Learned estimates of DFT results for materials that may not exist.

When P2₁/m Y₂S₃(101̄)/P6₃/mmc GaSe(0001) is calculated with ML-r2SCAN+rVV10 with HSE06 band edges, the valence offset (film less substrate) is -0.09 eV.
When F-43m CuCl(110) on P42/mnm MnF2(101) is calculated with ML-r2SCAN+rVV10 with HSE06 band edges, the valence offset (film less substrate) is 1.43 eV.